These calculated values have been blurred a little, so none is exact.

The approximate HSE (+1/0) thermodynamic transition level above the valence band edge for Mg substituting for B neighboring a vacancy on the N sublattice in c-boron nitride is about 0.75 eV.
With the approximate HSE functional, the (+1/0) thermodynamic transition level above the valence band edge for Mg substituting for Hf neighboring Si substituting for Hf in ordered Hf$_{0.5}$Zr$_{0.5}$O$_2$ (Pc, compositionally ordered alloy) (remark: the host may rearrange around Mg_Hf–Si_Hf(+1); a lower state of Mg_Hf–Si_Hf(+1) may be missing; the host may rearrange around Mg_Hf–Si_Hf(0)) works out to 0.7 eV.
In approximate HSE, the (+1/0) thermodynamic transition level above the valence band edge associated with a substitutional C impurity neighboring a Fe interstitial in c-silicon is about 0.75 eV.
The approximate HSE functional places the (0/-1) thermodynamic transition level above the valence band edge for Al substituting for Sc neighboring Mg substituting for Sc in cubic scandia (Ia-3) at 1.17 eV.
In the case of interstitial O next to interstitial O in alpha-quartz SiO2 (P3221), the (-1/-2) thermodynamic transition level above the valence band edge from approximate r²SCAN is about 4.29 eV.
Evaluating the (+4/+2) thermodynamic transition level above the valence band edge for Ga substituting for Mg neighboring N substituting for O in magnesium oxide (MgO) (Fm-3m) (remark: Ga_Mg–N_O(+4) may not be converged) with approximate PBE0 gives 0.21 eV.
Estimated (+2/+1) thermodynamic transition level above the valence band edge for F on O's site next to a vacancy of O in rhombohedral LaAlO3 (R-3c) (approximate r²SCAN): about 3.0 eV.
Method: approximate PBE0; property: (+1/-1) thermodynamic transition level above the valence band edge; structure: C substituting for N neighboring a vacancy on the B sublattice in h-boron nitride (P6$_3$/mmc) (remark: C_N–v_B(+1) can rearrange into a lower defect; C_N–v_B can rearrange into a lower defect); value: about 2.8 eV.
Next is Mg on Al's site next to a vacancy of Al in rhombohedral LaAlO3 (R-3c), where approximate PBE0 puts the (-2/-4) thermodynamic transition level above the valence band edge at about 1.76 eV.
Density functional theory with approximate PBE0 puts the (+1/0) thermodynamic transition level above the valence band edge for Hf substituting for Zr neighboring La substituting for Zr in monoclinic zirconium dioxide (P2$_1$/c) (remark: the host may rearrange around Hf_Zr–La_Zr(+1)) at 0.78 eV.
For a Si-on-Hf antisite neighboring Y substituting for Hf in hafnium silicate (HfSiO$_4$) (I4$_1$/amd) (remark: the host may rearrange around Si_Hf–Y_Hf(+1)), the (+1/0) thermodynamic transition level above the valence band edge expected from approximate PBE0 is 1.19 eV.
Approximate HSE | La substituting for Hf neighboring S substituting for O in monoclinic hafnia (P2$_1$/c) (remark: the host may rearrange around La_Hf–S_O(+3); a level of La_Hf–S_O may be missing) | (+3/+1) thermodynamic transition level above the valence band edge | 1.18 eV
When C substituting for O neighboring C substituting for O in monoclinic hafnia (remark: C_O–C_O(+4) has rearranged away from the named sites; a level of C_O–C_O may be missing) is treated with approximate PBE0, the (+4/+2) thermodynamic transition level above the valence band edge is about 1.89 eV.
As for F substituting for O neighboring a vacancy on the Ge sublattice in α-quartz germania (P3$_1$21) (remark: F_O–v_Ge can rearrange into a lower defect), the (0/-1) thermodynamic transition level above the valence band edge with approximate PBE0 comes out at 3.13 eV.
The approximate HSE (+2/0) thermodynamic transition level above the valence band edge for an As-on-Ga antisite neighboring an As-on-Ga antisite in zinc-blende gallium arsenide (remark: the host may rearrange around As_Ga–As_Ga(0)) is 0.38 eV.
System: O on N's site next to interstitial H in h-BN (P63/mmc) (remark: O_N–H_i(+2) is lower with its parts further apart); functional: approximate r²SCAN; (+2/+1) thermodynamic transition level above the valence band edge: 0.02 eV.
The approximate r²SCAN value of the (0/-1) thermodynamic transition level above the valence band edge for Si substituting for Al neighboring Y substituting for Al in w-aluminum nitride is 5.3 eV.
For C on O's site next to Si on Hf's site in HfZrO4 (Pc, an ordered alloy), approximate HSE gives the (+1/-2) thermodynamic transition level above the valence band edge as 2.9 eV.
